Machine-learning estimates, not calculations

formula, space group, system, method, migration barrier [eV]
LaAlO3, R-3c, "Fe migration by the interstitial mechanism, rhombohedral, charge +1", estimated HSE06, 1.7